Task: estimate the ML-r2SCAN meta-GGA result for IrPdBaO₆ in C2, #5.
Answer: E_f -1.28 eV per atom

Task: estimate the ML-r2SCAN meta-GGA result for NiGe₁₆Ir₃ in Pmm2, #25.
Answer: E_f -0.05 eV per atom

Q: What does an ML model of a dielectric-dependent hybrid with spin–orbit coupling give for a β-AlIn₀.₅Ga₀.₅O₃/β-(Al₀.₂₅Ga₀.₇₅)₂O₃ heterostructure, strained to β-Al₀.₂₅Ga₁.₇₅O₃ (001) (remark: this method failed a lab check)?
A: The barrier height for electrons going from β-AlIn₀.₅Ga₀.₅O₃ to β-Al₀.₅Ga₁.₅O₃ is 0.28 eV.

Q: What does ML-HSE06 hybrid DFT give for Ga₀.₁₆Ge₀.₀₄Te₀.₂₉Se₀.₅₁ glass (remark: a learned potential made the glass)?
A: The estimated bandgap energy with band tails omitted is 1.56 eV.

Q: What does ML-r²SCANh give for Bi₇Cu₁₆YSb₈Se₃₂ in Cm, #8?
A: The static relative permittivity is 32.5.

Q: What does ML-HSE06 hybrid DFT give for a Te antisite on the Br site (Te_{Br}) in HgCuTeBr in Pmma, #51 (remark: further charges may be stable)?
A: The (0/−) charge transition level above the VBM is 0.53 eV.

Q: What does ML-r²SCAN+rVV10 give for a (0001)-oriented surface of Bi₂Ge₂Se₅ in P-3m1, #164?
A: The ionization potential is 5.66 eV.

Task: estimate the ML-r2SCAN meta-GGA result for amorphous S71Ta29 oxynitride with 9% N (remark: a learned potential made the glass).
Answer: E_form -2.18 eV per atom

Task: estimate the ML-r2SCAN meta-GGA result for the ScAl/a-ZrO₂ interface (remark: a learned potential made the glass; this method failed a lab check).
Answer: Φ_m,eff 3.66 eV

Task: estimate the ML-DFT (PBEsol) result for Eu2NbC2 in C2/c.
Answer: bulk modulus K 78 GPa

Q: What does ML-r2SCAN meta-GGA give for the crystalline Al/a-SiO₂ interface (remark: a learned potential made the glass; this method failed a lab check)?
A: The Φ_m,eff is 3.87 eV.

Q: What does ML-r²SCAN+rVV10 with HSE06 band edges give for a film of IrO₂(100) [P4₂/mnm] on CaMg₂As₂(0001) [P-3m1], lattice match 2 (remark: this method failed a lab check)?
A: The electron barrier height is 1.27 eV.